Estimates for ideal, clean interfaces

film of Sb(0001) on niobium monoxide-structured NbO(110) by ML-r2SCAN+rVV10 (remark: this method has passed no lab check, and failed one on pairs that react) → separation work 1.8 J/m2
P4/mbm RbAlF4(001) on R-3c IrF3(10-14) by ML-r2SCAN+rVV10 → ideal work of separation (W_sep) 0.28 J/m2
CsCl-type TbZn(111)/cubic LiCl(100) by ML-r2SCAN+rVV10 (remark: this method failed a lab check: work of separation) → ideal work of separation (W_sep) 0.57 J/m2
I4/m Ti4O5(101) on I4/mmm WSi2(110) by ML-r2SCAN+rVV10 → ideal work of separation (W_sep) 3.46 J/m2
B2 YAg(111)/tetragonal Sn(101) by ML-r2SCAN+rVV10 → ideal work of separation (W_sep) 2.22 J/m2
P-43m Cu3TaS4(100) on R-3m NaErS2(10-14) by ML-r2SCAN+rVV10 → ideal work of separation (W_sep) 0.84 J/m2
tetragonal Ni3P(110)/tetragonal AgGaSe2(101) by ML-r2SCAN+rVV10 (remark: this method failed a lab check: work of separation) → ideal work of separation (W_sep) 1.11 J/m2
tetragonal ZrSiS(001)/CsCl-type PrCd(100) by ML-r2SCAN+rVV10 → ideal work of separation (W_sep) 1.68 J/m2
rhombohedral Sb(01-15)/trigonal MgI2(0001) by ML-r2SCAN+rVV10 (remark: this method failed a lab check: work of separation) → ideal work of separation (W_sep) 0.17 J/m2
monoclinic Y2SiO5(11-1)/orthorhombic SrCaSi(001) by ML-r2SCAN+rVV10 → ideal work of separation (W_sep) 1.19 J/m2
β′-NbRu(111)/orthorhombic Ta5B6(010) by ML-r2SCAN+rVV10 → ideal work of separation (W_sep) 5.92 J/m2
monoclinic ZrTe3(10-1)/orthorhombic YF3(010) by ML-r2SCAN+rVV10 (remark: this method failed a lab check: work of separation) → ideal work of separation (W_sep) 0.33 J/m2
Fm-3m Pd(100) on Ibam SiS2(110) by ML-r2SCAN+rVV10 (remark: this method failed a lab check: work of separation) → ideal work of separation (W_sep) 0.99 J/m2
Pnma IrSi(101) on Fm-3m Xe(111) by ML-r2SCAN+rVV10 (remark: this method failed a lab check: work of separation) → ideal work of separation (W_sep) 0.26 J/m2
D022 NbGa3(001)/fcc Pd(111) by ML-r2SCAN+rVV10 → ideal work of separation (W_sep) 3.89 J/m2
trigonal Ti2O(0001)/pyrite-type PdAs2(111) by ML-r2SCAN+rVV10 → ideal work of separation (W_sep) 3.74 J/m2
orthorhombic CaSc2O4(001)/rhombohedral NaScO2(10-14) by ML-r2SCAN+rVV10 → ideal work of separation (W_sep) 1.3 J/m2
bcc Li(110)/orthorhombic RuGa2(111) by ML-r2SCAN+rVV10 (remark: this method failed a lab check: work of separation) → ideal work of separation (W_sep) 2.12 J/m2
rutile RuO2(101)/hexagonal NdGa2(10-11) by ML-r2SCAN+rVV10 → ideal work of separation (W_sep) 2.95 J/m2
Pm-3m ScRh3(111) on Pm-3m ZrIr3(111) by ML-r2SCAN+rVV10 → ideal work of separation (W_sep) 5.25 J/m2
P-6m2 MoC(10-10) on Pm-3m TiTc(100) by ML-r2SCAN+rVV10 → ideal work of separation (W_sep) 5.66 J/m2
Li(110) on LaOBr(001) (matlockite structure) by ML-r2SCAN+rVV10 (remark: this method failed a lab check: a work of adhesion's change between two substrates) → separation work 0.44 J/m2
Fd-3m HfMo2(111) on P-31c Ti6O(10-10) by ML-r2SCAN+rVV10 → ideal work of separation (W_sep) 5.22 J/m2
film of Nb(110) on orthorhombic perovskite-structured YAlO3(001) by ML-r2SCAN+rVV10 (remark: this method failed a lab check: a work of adhesion's change between two substrates) → separation work 2.08 J/m2
monoclinic LaTaO4(100)/perovskite YScO3(001) by ML-r2SCAN+rVV10 → ideal work of separation (W_sep) 1.76 J/m2
tetragonal Ba2CaWO6(112)/rhombohedral RbHoO2(0001) by ML-r2SCAN+rVV10 → ideal work of separation (W_sep) 0.25 J/m2
C2/m TaTe2(20-1) on P-3m1 PtS2(0001) by ML-r2SCAN+rVV10 (remark: this method failed a lab check: work of separation) → ideal work of separation (W_sep) 0.36 J/m2
delafossite PtCoO2(11-20)/1T'-MoTe2(001) by ML-r2SCAN+rVV10 → ideal work of separation (W_sep) 1.07 J/m2
SiO2(001) [I-42d]/cubic OsSi(100) by ML-r2SCAN+rVV10 → ideal work of separation (W_sep) 2.65 J/m2
tetragonal FePt(001)/γ-Bi2MoO6(100) by ML-r2SCAN+rVV10 (remark: this method failed a lab check: work of separation) → ideal work of separation (W_sep) 1.96 J/m2
cubic TaN(100)/tetragonal SrGa4(112) by ML-r2SCAN+rVV10 → ideal work of separation (W_sep) 1.59 J/m2
film of Ba(110) on scheelite-structured CaWO4(112) by ML-r2SCAN+rVV10 (remark: this method failed a lab check: a work of adhesion's change between two substrates) → separation work 0.91 J/m2